Properties predicted by machine learning for materials that may not exist:

Calculations on Ba2ZnAs2(010) (Ibam) with a ScAlN2(010) (Pmc2_1) [wurtzite (10-10)] overlayer with ML-r2SCAN+rVV10 with HSE06 band edges yield a barrier height for holes going from the film to the substrate of -1.45 eV.
With ML-DFT-HSE06, we obtain for MgFeGa4S8 [Cm] a high-frequency dielectric constant of 5.28.
Calculations on the Cd(0001) (P6_3/mmc)/NaCl(110) (Fm-3m) contact with ML-r2SCAN+rVV10 with HSE06 band edges (remark: this method failed a lab check) yield an Ec − EF at the interface of 2.58 eV.
Calculations on a-HfSiO4 covered by crystalline Nb3TiN4 with ML-DFT-r2SCAN (remark: a learned potential made the glass) yield a rigid work of separation of 1.07 J/m².
Calculations on an amorphous SiO2–HfO2 dielectric stack incorporating a layer of Pm–Ba–O with cation fractions of 75% Pm and 25% Ba with ML-DFT-r2SCAN (remark: a learned potential made the glass; this method failed a lab check; the HfO2 is largely crystalline) yield a Vth shift of -0.825 V.
Calculations on LaZr4Si6Ir2Pt [Pm] with ML-PBEsol with spin–orbit coupling yield a room-temperature resistivity of 75 μΩ-cm.
With ML-r2SCAN+rVV10, we obtain for Tl(0001) on WO3(010) (monoclinic tungsten trioxide structure) (remark: this method failed a lab check) a work of separation W_sep of 0.65 J/m².
With ML-DFT-HSE06, we obtain for an As-site vacancy in BeSiAsP [I2_12_12_1] (remark: further charges may be stable) an ε(0/-1) − Ev of 1.43 eV.
With ML-r2SCAN+rVV10, we obtain for GaGe6Te8(0001) [R-3] a surface formation energy of 0.19 J/m².
With ML-DFT-r2SCAN, we obtain for a dilute Fe solute in Mo [Im-3m] an enthalpy of solution from the pure element of 0.61 eV.
With ML-DFT-r2SCAN, we obtain for amorphous Zr0.01Si0.83B0.16 (remark: a learned potential made the glass; the modulus is about 15% above a fully relaxed glass's) a Young's modulus E of 102 GPa.
Calculations on amorphous Ti0.53B0.47O1.77 with ML-r2SCAN with HSE06's shift (remark: a learned potential made the glass; this method failed a lab check) yield a predicted Tauc gap of 4.21 eV.
Calculations on a-ZrO2 covered by HfV with ML-DFT-r2SCAN (remark: a learned potential made the glass; this method failed a lab check) yield a gate electrode EWF of 3.72 eV.
With ML-DFT-r2SCAN, we obtain for amorphous La61Mg39 oxide (remark: a learned potential made the glass) a formation energy of -3.14 eV/atom.
Calculations on NiB(210) [Pnma] with ML-DFT-r2SCAN yield a WF of 5.26 eV.
Calculations on the PbHfO3/CaSn0.25Zr0.75O3 heterojunction, pseudomorphic on PrScO3(001) with an ML model of a dielectric-dependent hybrid with spin–orbit coupling (remark: this method failed a lab check) yield a barrier height for electrons going from the first layer to the second layer of 1.72 eV.
Calculations on MgNiSnO4 [P4122] with ML-DFT-r2SCAN yield a shear modulus of 71 GPa.
Calculations on MgGa2O4 [Fd-3m] with ML-DFT-r2SCAN yield a clamped-ion permittivity ε∞ computed with the r2SCAN functional of 3.44.
Calculations on Sn2SiSe4 [Cm] with ML-r2SCAN+rVV10 yield a hole eff. mass of 0.47 m₀.
With ML-RPBE, we obtain for SrNiGa3(130) [Cmcm] a ΔE_ads(OOH) at the RPBE level of 2.45 eV.
Calculations on ErBi in contact with GaSb(001) with ML-DFT-r2SCAN yield an interfacial energy σ of 0.21 J/m².
Calculations on Be and Mo on each other's sites in Be3Zn3Mo2O12 [Imm2] (charge: 0) with ML-DFT-r2SCAN yield an energy cost of swapping two nearby atoms of 2.48 eV.
Calculations on a-Si0.8Al0.2O1.63N0.18 on GaN with ML-r2SCAN with hybrid band edges (remark: a learned potential made the glass; this method failed a lab check) yield a conduction-edge offset (insulator minus the semiconductor) of 3.79 eV.
Calculations on Pt in contact with CdS(0001) with ML-DFT-r2SCAN yield an interfacial energy σ of 0.81 J/m².